Estimated by a model fitted to DFT

trigonal Se(10-10)/tetragonal Ca2ZnN2(110) was studied in ML-r2SCAN+rVV10, where its ideal work of separation (W_sep) equals 0.59 J m-2.
Within ML-r2SCAN+rVV10, hexagonal Lu(0001)/tetragonal FePd(001) is found to have an ideal work of separation (W_sep) of 4.07 J m-2.
cubic NbN(100)/orthorhombic Zn2SnO4(001) [spinel (100)] was studied in ML-r2SCAN+rVV10 (remark: this method failed a lab check: work of separation), where its ideal work of separation (W_sep) equals 2.47 J m-2.
Within ML-r2SCAN+rVV10, P63/mcm Zr5Al3C(0001) on P63/mmc Li3P(10-10) (remark: this method failed a lab check: work of separation) is found to have an ideal work of separation (W_sep) of 1.78 J m-2.
Within ML-r2SCAN+rVV10, tetragonal Pt2Si(112)/orthorhombic ZrGeTe4(010) (remark: this method failed a lab check: work of separation) is found to have an ideal work of separation (W_sep) of 0.83 J m-2.
Within ML-r2SCAN+rVV10, cubic Al(111)/trigonal ZrTe2(0001) is found to have an ideal work of separation (W_sep) of 0.56 J m-2.
Within ML-r2SCAN+rVV10, tetragonal CoGa3(100)/tetragonal Sr3Ti2O7(001) (remark: this method failed a lab check: work of separation) is found to have an ideal work of separation (W_sep) of 0.95 J m-2.
Pm-3m TbHg(111) on P-3m1 Sb2Te(0001) was studied in ML-r2SCAN+rVV10, where its ideal work of separation (W_sep) equals 2.19 J m-2.